These calculated values have been blurred a little, so none is exact.

System: In-vacancy-assisted migration of In-site Fe in bixbyite indium(III) oxide (Ia3̄, no. 206, charge state -3, unpaired electrons: 5); functional: approximate r²SCAN; maximum saddle-point energy of jumps in which the solute moves: about 1.5 eV.
If approximate r²SCAN is used for Mg-vacancy-assisted migration of Mg-site Li in MgO (magnesia) (charge state -3) (remark: The guest and the vacancy have formal charges of one sign, so they may repel, and be kept together only by the definition), the resulting maximum saddle-point energy of jumps in which the solute moves is 0.7 eV.
As for Sc-vacancy-assisted migration of Sc-site Zr in bixbyite scandia (Ia3̄, no. 206, charge state -2), the maximum saddle-point energy of jumps in which the solute moves with approximate r²SCAN comes out at about 3.10 eV.
The approximate HSE06 functional places the maximum saddle-point energy of jumps in which the solute moves for O-vacancy-assisted migration of O-site C in tetragonal STO (I4/mcm, no. 140, charge state 0) at 2.10 eV.
The maximum saddle-point energy of jumps in which the solute moves that approximate r²SCAN assigns to Ag-vacancy-assisted migration of Ag-site Au in Ag (elemental silver) is about 0.53 eV.
Approximate HSE06 maximum saddle-point energy of jumps in which the solute moves for Ga-vacancy-assisted migration of Ga-site Fe in GaN (gallium(III) nitride) (charge state -3, unpaired electrons: 5): about 0.99 eV.
For B-vacancy-assisted migration of B-site Zn in zinc-blende boron arsenide (F4̄3m, no. 216, charge state -4) (remark: The guest and the vacancy have formal charges of one sign, so they may repel, and be kept together only by the definition; In r2SCAN a form with the empty site further from the guest, or the host further rearranged, lies up to 0.2 eV below the lowest compact form; The r2SCAN search in 216 sites also met a path whose top is at only about 3.1 eV), we find the approximate r²SCAN maximum saddle-point energy of jumps in which the solute moves to be about 1.6 eV.
The maximum saddle-point energy of jumps in which the solute moves for Ni-vacancy-assisted migration of Ni-site Cu in Ni (nickel), according to approximate r²SCAN, is 1.60 eV.
Result for P-vacancy-assisted migration of P-site S in InP (indium(III) phosphide) (charge state 0), approximate r²SCAN level, maximum saddle-point energy of jumps in which the solute moves: 1.44 eV.
Here the maximum saddle-point energy of jumps in which the solute moves for S migration by the vacancy mechanism in BN (F-43m, zinc-blende, on N's site, paired with a vacancy of N, charge +2) is given by approximate r²SCAN as 5.49 eV.
Our approximate HSE06 estimate of the maximum saddle-point energy of jumps in which the solute moves for N migration by the vacancy mechanism in SrTiO3 (I4/mcm, tetragonal, on O's site, paired with a vacancy of O, charge +1) (remark: The test that the top is a first-order saddle didn't settle) is 1.25 eV.
Within approximate r²SCAN, the maximum saddle-point energy of jumps in which the solute moves for N-vacancy-assisted migration of N-site As in TiN (titanium mononitride) comes to 3.64 eV.
The value we adopt for the approximate r²SCAN maximum saddle-point energy of jumps in which the solute moves of Ni migration by the vacancy mechanism in Ag (Fm-3m, fcc, on Ag's site, paired with a vacancy of Ag) is 0.91 eV.
